Calculated results with some random noise added

{"compound": "anatase (TiO2)", "system": "F-on-O substitution next to a vacant Ti site", "method": "approximate hybrid DFT (HSE06)", "remark": "the host may rearrange around F_O–v_Ti(+2); the host may rearrange around F_O–v_Ti(+1)", "E(2+/+) - E_VBM [eV]": 0.83}
{"compound": "α-Al2O3", "space_group": "R-3c", "system": "Ga on Al's site next to a vacancy of O", "method": "approximate hybrid DFT (HSE06)", "E(−/2−) - E_VBM [eV]": 7.42}
{"compound": "baddeleyite-type HfO2", "system": "La-on-Hf substitution next to a Sr-on-Hf substitution", "method": "approximate hybrid DFT (HSE06)", "association energy for (La_Hf–Sr_Hf)′′′ from La_Hf′ + Sr_Hf′′ (energy released on pairing) [eV]": -0.07}
{"compound": "Si3N4", "space_group": "P63/m", "system": "Fe migration by the interstitial mechanism, β-phase, charge +1, unpaired electrons: 3", "method": "approximate hybrid DFT (HSE06)", "migration barrier along [0 0 1] [eV]": 0.32}
{"compound": "tetragonal SrTiO3", "system": "vacant Sr site next to the H interstitial", "method": "approximate hybrid DFT (HSE06)", "remark": "sensitive to the host's soft mode; the perfect host can distort, which the reference lacks; the host may rearrange around v_Sr–H_i(+1); the host may rearrange around v_Sr(0)", "association energy for (Va_Sr–H_i)• from Va_Sr× + H_i• (energy released on pairing) [eV]": 0.79}
{"compound": "CaF2", "space_group": "Fm-3m", "system": "Hf hopping between interstitial positions, fluorite-type, doubly positive, unpaired electrons: 2", "method": "approximate hybrid DFT (HSE06)", "Em (3D) [eV]": 2.85}
{"compound": "InGaZnO4", "space_group": "P2/m", "system": "Mg-on-Zn substitution next to a Sn-on-In substitution, an ordered alloy", "method": "approximate hybrid DFT (HSE06)", "association energy for EF at the CBM (energy released on pairing) [eV]": 0.08}
{"compound": "SnO2", "space_group": "P42/mnm", "system": "Cu hopping between interstitial positions, rutile, doubly positive, unpaired electrons: 1", "method": "approximate DFT (r2SCAN)", "migration barrier along [0 0 1] [eV]": 0.34}